Estimates from a network trained on simulations for known or invented materials (not simulated directly):

triclinic C17H15BF2N2O2 (P-1); ML-HSE; estimated VBM–CBM gap: 2.72 eV
orthorhombic Lu2Ti4Mn2NiO14 (Pca2_1); ML-evGW0; estimated VBM–CBM gap: 2.73 eV
rhombohedral La3SmHf4O14 (R-3m); ML-GW (G0W0@r²SCAN) (remark: 4f levels left out); estimated VBM–CBM gap: 6.32 eV
orthorhombic C12H13ClN2O (Pmn2_1); ML-DD-r²SCANH with spin-orbit coupling; estimated VBM–CBM gap: 5.51 eV
rhombohedral ordered Mg0.5Zn0.5TiO3 (R3); ML-G0W0 with spin-orbit coupling; estimated VBM–CBM gap: 5.37 eV
Sm3MnAlGa2S10 (P3); ML-HSE (remark: 4f levels left out); estimated VBM–CBM gap: 3.00 eV
monoclinic PtSn3O5 (Pc); ML-HSE; estimated VBM–CBM gap: 0.08 eV
monoclinic Ce26H30Ge8O6S2 (P2_1); ML-HSE; estimated VBM–CBM gap: 0.32 eV
monoclinic Na2Mn3Ge3P9 (P2_1/c); ML-HSE; estimated VBM–CBM gap: 1.04 eV
Ba3GeS (Imma); ML-HSE; estimated VBM–CBM gap: 0.25 eV
monoclinic RbBiIF3 (C2/m); ML-HSE; estimated VBM–CBM gap: 3.97 eV
Cs2CuVO4 (Fddd); ML-HSE; estimated VBM–CBM gap: 3.65 eV
tetragonal Y2CrO5 (P4/m); ML-HSE; estimated VBM–CBM gap: 2.55 eV
SrTeO4 (C2/c); ML-HSE; estimated VBM–CBM gap: 3.95 eV
monoclinic Na2Ga2Sb3 (P2_1/c); ML-HSE; estimated VBM–CBM gap: 0.78 eV
Sr2LaTaO6 (C2/m); ML-HSE; estimated VBM–CBM gap: 5.22 eV
orthorhombic RuGaAl (Fdd2); ML-HSE; estimated VBM–CBM gap: 0.78 eV
triclinic Zn2GaF7 (P-1); ML-HSE; estimated VBM–CBM gap: 6.41 eV
monoclinic NaPdIrO6 (Cm); ML-HSE; estimated VBM–CBM gap: 1.21 eV
tetragonal AgIn2AsS2 (I-4m2); ML-GW (G0W0@HSE06); estimated VBM–CBM gap: 0.94 eV
rhombohedral LuAgS2 (R-3m); ML-DD-r²SCANH with spin-orbit coupling; estimated VBM–CBM gap: 3.31 eV
orthorhombic Sr2AuF6 (Cmce); ML-HSE; estimated VBM–CBM gap: 3.17 eV
orthorhombic ordered Rb1.5Na1.5VSe4 (Pnma); ML-HSE; estimated VBM–CBM gap: 1.95 eV
orthorhombic Ag2CoBr4 (Cmmm); ML-HSE; estimated VBM–CBM gap: 2.81 eV